Output of a DFT surrogate for real and hypothetical materials

Sb₃W/a-HfO₂ interface, with 2 interfacial O atoms per nm² / ML-r²SCAN (remark: a learned potential made the glass; this method failed a lab check) / effective work function (EWF): 4.84 eV
crystalline HfN/a-HfO₂ interface, with 7 interfacial O atoms per nm² / ML-r²SCAN (remark: a learned potential made the glass; this method failed a lab check) / effective work function (EWF): 4.10 eV
largely disordered RhAl/a-HfO₂ interface, with 4.5 interfacial O atoms per nm² / ML-r²SCAN (remark: a learned potential made the glass; this method failed a lab check) / effective work function (EWF): 4.43 eV
Ru₃Sb/a-Al₂O₃ interface, with 7 interfacial O atoms per nm² / ML-r²SCAN (remark: a learned potential made the glass; this method failed a lab check) / effective work function (EWF): 5.65 eV